Machine-learning estimates, not calculations

surrogate HSE06 gives the Sb_Mo-Cᵢ associate in molybdenite (MoS₂) [P6₃/mmc, #194] (remark: shallow levels aren't counted) a trap level Et − Ev (0/-) of 1.28 eV.

surrogate HSE06 gives the Nb_Ca-Ta_Ca associate in fluorite CaF₂ (remark: shallow levels aren't counted) a trap level Et − Ev (4+/3+) of 3.83 eV.

surrogate HSE06 predicts that Ti on Si's site next to interstitial Cu in 4H-SiC [P63mc] (remark: shallow levels aren't counted) has a trap level Et − Ev (0/-) of 2.67 eV.

ML-estimated HSE06 predicts that the Na_Zr-Hᵢ associate in m-O₂Zr (remark: shallow levels aren't counted) has a trap level Et − Ev (+/0) of 0.33 eV.

ML-HSE06 predicts that the C_O-Sr_La associate in A-La₂O₃ (remark: shallow levels aren't counted) has a trap level Et − Ev (-/2-) of 3.35 eV.

ML-estimated HSE06 gives In on Ga's site next to interstitial Cu in β-Ga2O3 [C2/m] (remark: shallow levels aren't counted) a trap level Et − Ev (+/-) of 4.05 eV.

surrogate HSE06 gives the Cd_Al-Hf_Al associate in AlN (remark: shallow levels aren't counted) a trap level Et − Ev (0/-) of 5.34 eV.

ML-estimated HSE06 gives the Lu_Hf-Mg_Hf associate in polar orthorhombic HfO₂ [Pca2₁, #29] (remark: shallow levels aren't counted) a trap level Et − Ev (+/0) of 0.63 eV.

ML-HSE06 gives the Be_Al-Mn_Al associate in α-Al₂O₃ (remark: shallow levels aren't counted) a trap level Et − Ev (3+/2+) of 0.05 eV.

ML-HSE06 gives the Mn_Hf-Cᵢ associate in HfO₄Si [I4₁/amd, #141] (remark: shallow levels aren't counted) a trap level Et − Ev (3+/+) of 2.75 eV.

estimated HSE06 predicts that the Ag_Si-Si_N associate in β-N₄Si₃ (remark: shallow levels aren't counted) has a trap level Et − Ev (+/0) of 1.66 eV.

surrogate HSE06 gives a vacancy of Se next to interstitial Be in 2H-WSe2 [P63/mmc] (remark: shallow levels aren't counted) a trap level Et − Ev (2+/+) of 0.12 eV.

ML-predicted HSE06 gives a vacancy of B next to interstitial Cr in BN [F-43m] (remark: shallow levels aren't counted) a trap level Et − Ev (+/0) of 2.05 eV.

ML-HSE06 predicts that the Be_Ga-Hᵢ associate in GaP (remark: shallow levels aren't counted) has a trap level Et − Ev (0/2-) of 1.92 eV.

ML-predicted HSE06 gives Mo on In's site next to Re on In's site in bixbyite In2O3 [Ia-3] (remark: shallow levels aren't counted) a trap level Et − Ev (3+/2+) of 1.98 eV.

surrogate HSE06 predicts that the Y_Si-Oᵢ associate in α-quartz O₂Si [P3₂21, #154] (remark: shallow levels aren't counted) has a trap level Et − Ev (-/3-) of 5.17 eV.